Output of a DFT surrogate for known or invented materials (not simulated directly):

ML-r²SCAN run on Ac2Zn3O3F6 (space group I4/m, No. 87) finished: low-frequency dielectric constant = 16
ML-r²SCAN run on VRhPdGa (space group F-43m) finished: Drude plasma frequency = 2.9 eV
ML-r2SCAN with HSE06's shift run on amorphous La0.47Ta0.38Zr0.15O1.955 (remark: a learned potential made the glass; this method failed a lab check) finished: predicted optical band gap Eg from the Tauc plot = 5.1 eV
an ML model of the study of adsorption in HSE06 (starting from r2SCAN's structures) run on Sr3Bi2O (space group Cmcm, No. 63), (150) facet finished: E_ads(H) from HSE06 = -0.3 eV